Surrogate-model predictions

* zinc-blende ZnS, Ag occupying one Zn site as a nearest neighbour of Si at a site normally held by Zn: ML-HSE06 (remark: shallow levels aren't counted) +1/-1 charge-state transition energy above the VBM 2.8 eV
* rutile SnO2, Sr_Sn-Ta_Sn pair: ML-estimated HSE06 binding energy (positive if they attract) (Sr_Sn(0) + Ta_Sn(+1) → Sr_Sn–Ta_Sn(+1)) 0.59 eV